{"compound": "Ru3Al12Sc4Mg2La3", "space_group": "I4/mmm, tetragonal", "method": "ML-r2SCAN meta-GGA", "longitudinal sound speed [km/s]": 5.94}
{"compound": "Al2CrS6", "space_group": "R3, rhombohedral", "method": "ML-r²SCAN+rVV10", "longitudinal sound speed [km/s]": 5.17}
{"compound": "ZrV4CrSe12", "space_group": "Cmmm", "method": "ML-r²SCAN+rVV10", "longitudinal sound speed [km/s]": 3.49}
{"compound": "Ba2H2Sn3", "space_group": "C2/m, monoclinic", "method": "ML-r2SCAN meta-GGA", "longitudinal sound speed [km/s]": 3.19}
{"compound": "YRh2Si2", "space_group": "I4/mmm", "method": "ML-r2SCAN meta-GGA", "longitudinal sound speed [km/s]": 6.44}
{"compound": "Al15OsCo15B", "space_group": "Cm, monoclinic", "method": "ML-r2SCAN meta-GGA", "longitudinal sound speed [km/s]": 7.06}
{"compound": "Au5InLa2", "space_group": "Cmmm, orthorhombic", "method": "ML-r²SCAN+rVV10", "longitudinal sound speed [km/s]": 3.06}
{"compound": "Pt7Ag15Ni4Cu6Fe6", "space_group": "Pm, monoclinic", "method": "ML-r2SCAN meta-GGA", "longitudinal sound speed [km/s]": 4.22}
{"compound": "Zr2HfSrN4", "space_group": "R3m, rhombohedral", "method": "ML-r2SCAN meta-GGA", "longitudinal sound speed [km/s]": 7.02}
{"compound": "ordered FeB2Se1.6S2.4", "space_group": "P1, triclinic", "method": "ML-r2SCAN meta-GGA", "longitudinal sound speed [km/s]": 5.61}
{"compound": "In4HfMgSc2", "space_group": "R-3m, rhombohedral", "method": "ML-r2SCAN meta-GGA", "longitudinal sound speed [km/s]": 4.09}
{"compound": "Ir3La", "space_group": "Pm-3m, cubic", "method": "ML-r2SCAN meta-GGA", "longitudinal sound speed [km/s]": 4.24}